Estimates, from a fitted model

For each compound: ML-estimated linear thermal expansion coefficient [×10⁻⁶ K⁻¹]; ML-estimated thermal conductivity [W/(m K)]
Tb2BeO4 | 7.9, 3.6
Ga6Sr3Ge2S16 | 11.1, 0.9
Ba3CoTaO7 | 11.0, 1.4
GeB2Mo5 | 7.6, 22
LiGaSn2O6 | 9.0, 8
ZrCo13 | 10.8, 27
In0.01Ga0.99N | 3.8, 90
Cd0.98Mg0.02 | 30.4, 80
Ga3ScCO | 10.6, 6.3
Ga1.92Co0.08O3 | 7.0, 8
Cd0.89Ni0.11 | 24.5, 46
praseodymium(III) hydride | 14.5, 4.6
SrBrF7 | 29.4, 0.9
Zr6Si2Ga | 9.2, 15
Lu0.8In0.2 | 11.8, 13
SrZr(BO3)2 | 7.5, 4.9
K3Hg2I4Br3 | 37.3, 0.33
NaCr(SeO3)2 | 20.1, 2.3
Y(BO2)3 | 7.9, 7.7
H2IrS | 14.1, 9
Sr0.76Ca0.24ZnO2 | 11.5, 2.1
SSn4 | 17.5, 12
TbGa4S | 14.7, 17
Cu3Ta2K4O10 | 13.5, 2.9
YH5Te2O8 | 18.6, 1.1
BaBi2B4O10 | 23.9, 1.6
SmGaSiO5 | 7.6, 3.3
TeSi2 | 11.7, 7.1
Sr0.9Cd0.1CO3 | 21.2, 1.2
SrNdAlO4 | 10.0, 3.4
KSn2BiO6 | 8.7, 2.8
Pb0.97Cd0.03Te (Fm-3m, no. 225) | 20.4, 1.8